A machine-learned model estimated all of the following values to approximate the stated functional; they are not calculations or measurements. Some random noise has been added.

For the segregation energy per dopant atom of a single Hf interstitial sitting between the CaGe film and the Si (100) surface (remark: an idealized interface), ML-r²SCAN yields -1.1 eV.
The predicted separation energy per unit area (after relaxation, impurity kept on the side that minimizes the energy) for Pt (111) on PtCoO₂ (01-12) (delafossite type) with a sheet density of 1.2e15 O atoms per cm² where the two meet (remark: not checked against measurements), using ML-r²SCAN, is about 1.1 J/m².
Q: What is the ML-r²SCAN segregation energy (dopant energy at the best interface site minus that inside the semiconductor) for an interface between Ni₂Si and Ge (111) containing a single S interstitial (remark: an idealized interface)? A: -1.8 eV.
Modelling the vacancy-Re pair (v(In)–Re(In)) in InP (indium phosphide) with ML-HSE, one finds that the complex binding energy for neutral pair from neutral constituents (positive = bound) is 0.54 eV.
[ML-r²SCAN] The interfacial dopant segregation energy for one Mg atom in place of a host Si atom where Pd meets SiGe (110) (remark: an idealized interface) is -2.59 eV.
Here the dopant segregation energy for C₄₉-TiSi₂ (C49) on Ge (111) with N substituting for Ge at the interface (remark: an idealized interface) is given by ML-r²SCAN as -3.3 eV.
Using ML-HSE, we find that the stepwise interstitial binding energy for the defect in Si-I made by adding interstitial F to a vacancy whose nearest neighbours include four S (remark: all defects neutral) is 1.49 eV.
Note on a vacancy decorated with two C and one N on adjacent substitutional sites in diamond-cubic Ge: total binding energy (fully separated minus clustered, neutral charge states throughout) with ML-HSE is about 2.2 eV.
Based on ML-r²SCAN+rVV10, the relaxed work of separation (impurity left on the energetically preferred surface) for a film of CuAu (101) on YOF (0001) (rhombohedral oxyfluoride type) with 8.1 Mn atoms per square nanometre at the interface (remark: this method failed a lab check: a work of adhesion's change between two substrates) is estimated at about 0.6 J/m².
For the CuAu (101)/WSi₂ (101) (molybdenum disilicide type) interface with 4.6 atoms/nm² of C (remark: this method has passed no lab check, and failed one on pairs that react), we find the ML-r²SCAN+rVV10 work of separation (relaxed separated slabs minus the joined interface, per unit area, with the impurity on its preferred side) to be 2.47 J/m².
